According to ML-DFT (r2SCAN), La2Cu7P4 (Pmn21) has a Fermi velocity vF (rms) of 3.31 ×10⁵ m/s. At the ML-DFT (r2SCAN) level, Ca2 Cu1 In3 (P3m1) shows a Fermi velocity vF (rms) of 6.02 ×10⁵ m/s. At the ML-DFT (r2SCAN) level, Cd1 Cu1 Dy1 (P-62m) shows a Fermi velocity vF (rms) of 4.61 ×10⁵ m/s. According to ML-DFT (r2SCAN), Ga1 Rh10 Si5 Ti2 Zn6 (Pm) has a Fermi velocity vF (rms) of 3.99 ×10⁵ m/s. According to ML-DFT (r2SCAN), Ga6 Ir5 Mo2 Ti9 (P4/m) has a Fermi velocity vF (rms) of 2.75 ×10⁵ m/s. According to ML-DFT (r2SCAN), Cu1 Hf18 Ta6 V4 W3 (I4/mmm) has a Fermi velocity vF (rms) of 2.04 ×10⁵ m/s. According to ML-DFT (r2SCAN), Co1 Ir1 Pd1 Ru1 (P-6m2) has a Fermi velocity vF (rms) of 3.85 ×10⁵ m/s. According to ML-DFT (r2SCAN), Ca2Ag3AuAl4 (Cm) has a Fermi velocity vF (rms) of 7.25 ×10⁵ m/s.